Surrogate-model predictions for possibly hypothetical materials (not calculations):

Crystal & Space group & Functional & B/G ratio \\
\hline
Ca$_4$Pd$_3$Ti & Pmm2 & ML-DFT (r2SCAN) & 2.34 \\
Cl$_7$Cr$_2$CsNi & P$\bar{1}$ & ML-r²SCAN+U+rVV10 & 1.88 \\
Ge$_3$Ir$_4$La$_2$Pd & P$\bar{4}$m2 & ML-DFT (r2SCAN) & 3.19 \\
Li$_4$MgNiSn$_2$ & Ibam & ML-DFT (r2SCAN) & 1.64 \\
BiC$_2$Ti$_4$Zn & P$\bar{6}$m2 & ML-DFT (r2SCAN) & 1.75 \\
Cu$_3$La$_2$Rh & P6$_3$/mmc & ML-DFT (r2SCAN) & 4.39 \\
Ca3Ag2 & R-3 & ML-DFT (r2SCAN) & 2.59 \\
B$_4$ScV & P6/mmm & ML-DFT (r2SCAN) & 0.995 \\